{"compound": "orthorhombic La2SrTe4", "space_group": "Cmcm, no. 63", "system": "(130)-oriented surface", "method": "ML-r²SCAN+rVV10", "surface energy per unit area [J/m2]": 0.48}
{"compound": "amorphous Al0.7Sc0.3O1.09P0.27 on GaN", "method": "ML-r²SCAN with hybrid band edges", "remark": "a learned potential made the glass; this method failed a lab check", "conduction band offset (CBO, Al0.7Sc0.3O1.09P0.27 relative to GaN) [eV]": 2.15}
{"compound": "Fe0.63B0.27Si0.1 glass", "method": "ML-r²SCAN", "remark": "a learned potential made the glass", "formation energy [eV/atom]": -0.05}
{"compound": "orthorhombic Ni2MnAs", "space_group": "Cmcm, no. 63", "system": "(010)-oriented surface", "method": "ML-r²SCAN", "work function φ [eV]": 4.41}